AlGaSb2(001) contacted by HfMo2 was studied in ML-r²SCAN, where its specific interfacial energy equals 0.63 J/m². 1L-PdS2 on a NbS2 electrode was studied in ML-r2SCAN+rVV10 with HSE06 band edges (remark: this method failed a lab check), where its ΦBn equals 1.66 eV.